Task: estimate the ML-r²SCAN+rVV10 result for NaRbSb2Se4(01-1) (space group P-1).
Answer: specific surface energy 0.26 J/m2